Machine-learning estimates, not calculations

{"formula": "wurtzite gallium nitride", "sg": "P6₃mc", "case": "complex of gallium-site hafnium and a vacancy on the nitrogen sublattice (Hf_Ga–V_N)", "xc": "estimated hybrid DFT (HSE06)", "remark": "shallow levels aren't counted", "ε(2+/1+) − E_v [eV]": 2.14}
{"formula": "polar orthorhombic hafnia", "sg": "Pca2₁", "case": "complex of oxygen-site fluorine and oxygen-site sulfur (F_O–S_O)", "xc": "ML-hybrid DFT (HSE06)", "remark": "shallow levels aren't counted", "ε(7+/5+) − E_v [eV]": 0.74}